Surrogate-model predictions

- monoclinic HfO2 (P21/c), B on Hf's site next to La on Hf's site: ML-estimated HSE06 pairing energy for neutral defects (isolated defects minus complex) 1.98 eV
- α-Al2O3 (R-3c), F at the O position next to a vanadium interstitial defect: ML-estimated HSE06 (remark: shallow levels aren't counted) E(4+/3+) - E_VBM 1.87 eV
- Ge-I, substitutional Pd atom next to a Li interstitial defect (Pd_Ge–Li_i): ML-estimated HSE06 (remark: shallow levels aren't counted) E(0/−) - E_VBM 0.4 eV
- HfSiO4 (I41/amd), Ge on Hf's site next to Nb on Hf's site: ML-estimated HSE06 pairing energy for EF = Ev + Eg/2 (isolated defects minus complex) 0.07 eV
- 4H-SiC, Te at the C position next to a C self-interstitial (Te_C–C_i): estimated HSE06 (remark: shallow levels aren't counted) E_CBM - E(3+/2+) 2.67 eV
- alpha-quartz SiO2 (P3221), interstitial Fe next to interstitial K: estimated HSE06 pairing energy for Fe_i⁺ + K_i⁺ ⇌ (Fe_i–K_i)²⁺ (isolated defects minus complex) -0.95 eV
- wurtzite AlN, Sn at the Al position next to Zn at the Al position (SnAl–ZnAl): ML-predicted HSE06 (remark: shallow levels aren't counted) E(0/2−) - E_VBM 4.97 eV
- HfZrO4 (Pc), Lu on Zr's site next to Sr on Hf's site, an ordered alloy: ML-estimated HSE06 pairing energy for Lu_Zr⁰ + Sr_Hf⁺ ⇌ (Lu_Zr–Sr_Hf)⁺ (isolated defects minus complex) 0.45 eV
- fluorite CaF2, Ti at the Ca position next to a N interstitial defect (Ti_Ca–N_i): ML-predicted HSE06 pairing energy for Ti_Ca⁻ + N_i⁻ ⇌ (Ti_Ca–N_i)²⁻ (isolated defects minus complex) 0.3 eV
- InGaZnO4 (P2/m), B on Ga's site next to Sn on Ga's site, an ordered alloy: surrogate HSE06 pairing energy for neutral defects (isolated defects minus complex) 0.17 eV
- ZrO2 (P42/nmc), Mn–vacancy pair moving on the Zr sublattice, tetragonal, q=-1: ML-r²SCAN migration barrier 3.01 eV
- C (Fd-3m), substitutional Pt atom next to a monovacancy (PtC–VC): ML-estimated HSE06 (remark: shallow levels aren't counted) E_CBM - E(+/0) 4.26 eV
- β-Ga2O3, Ca at the Ga position next to a vanadium interstitial defect: ML-predicted HSE06 pairing energy for neutral defects (isolated defects minus complex) 3.88 eV
- zinc-blende GaAs (F-43m), Hf on Ga's site next to Te on As's site: ML-predicted HSE06 pairing energy for n-type limit, EF = Ec (isolated defects minus complex) -0.08 eV
- c-Si, Cu interstitial defect next to a Na interstitial defect (Cu_i–Na_i): ML-predicted HSE06 (remark: shallow levels aren't counted) E(2+/+) - E_VBM 0.63 eV
- bixbyite Y2O3, C at the O position next to Sr at the Y position (CO–SrY): ML-estimated HSE06 pairing energy for n-type limit, EF = Ec (isolated defects minus complex) -0.85 eV
- h-BN (P63/mmc), Mn on B's site next to interstitial H: surrogate HSE06 (remark: shallow levels aren't counted) E(0/−) - E_VBM 4.14 eV
- ZnTe (F-43m), Be migration by the interstitial mechanism, zinc-blende, charge +2: surrogate r²SCAN migration barrier 0.51 eV
- 2H-MoS2 (P63/mmc), vacancy of S next to interstitial Co: ML-predicted HSE06 (remark: shallow levels aren't counted) E(0/−) - E_VBM 0.8 eV
- rutile SnO2 (P42/mnm), B on Sn's site next to interstitial H: ML-HSE06 pairing energy for B_Sn⁺ + H_i⁺ ⇌ (B_Sn–H_i)²⁺ (isolated defects minus complex) 0.61 eV
- Sc2O3 (Ia-3), As–vacancy pair moving on the Sc sublattice, bixbyite, q=-1: ML-estimated r²SCAN migration barrier 2.52 eV
- hexagonal La2O3 (P-3m1), Li at the La position next to Ta at the La position (LiLa–TaLa): ML-estimated HSE06 (remark: shallow levels aren't counted) E(0/−) - E_VBM 4.64 eV
- cubic BAs (F-43m), Al on B's site next to W on B's site: ML-estimated HSE06 pairing energy for neutral defects (isolated defects minus complex) 0.13 eV
- wurtzite GaN, Sn at the Ga position next to a F interstitial defect (Sn_Ga–F_i): surrogate HSE06 pairing energy for neutral defects (isolated defects minus complex) 3.14 eV
- CuAu-type InGaAs2, Cu at the Ga position next to Te at the As position (CuGa–TeAs), long-range-ordered alloy: surrogate HSE06 pairing energy for Cu_Ga⁻ + Te_As⁺ ⇌ (Cu_Ga–Te_As)⁰ (isolated defects minus complex) 0.61 eV
- WS2 (P63/mmc), Li migration by the interstitial mechanism, bulk 2H, charge +1: ML-r²SCAN migration barrier 0.63 eV
- SiGe (F-43m), Ni migration by the interstitial mechanism, ordered zinc-blende, charge 0: estimated r²SCAN migration barrier 0.57 eV
- 2H-WSe2, Al at the W position next to a C interstitial defect (Al_W–C_i): ML-HSE06 pairing energy for neutral defects (isolated defects minus complex) 3.5 eV
- tetragonal SrTiO3, Fe at the Ti position next to Hf at the Ti position (FeTi–HfTi): ML-HSE06 (remark: shallow levels aren't counted) E(−/2−) - E_VBM 3.14 eV
- ZB InP, Cd at the In position next to La at the In position (CdIn–LaIn): estimated HSE06 pairing energy for Cd_In⁻ + La_In⁰ ⇌ (Cd_In–La_In)⁻ (isolated defects minus complex) 0.03 eV
- wurtzite ZnO (P63mc), Be on Zn's site next to K on Zn's site: estimated HSE06 pairing energy for n-type limit, EF = Ec (isolated defects minus complex) 0.47 eV
- α-quartz GeO2, Al at the Ge position next to Si at the Ge position (AlGe–SiGe): ML-HSE06 pairing energy for Al_Ge⁻ + Si_Ge⁰ ⇌ (Al_Ge–Si_Ge)⁻ (isolated defects minus complex) -0.02 eV